Predictions of a model fitted to DFT for known or invented materials:

Formula	Symmetry	Functional	Result
Ca3Sr2Mg	Cmmm	ML-r²SCAN	formation energy 0.01 eV/atom
MnAl$_4$FeCo$_2$O$_{12}$	P2$_1$/c, #14	ML-r²SCAN+U	shear modulus 117 GPa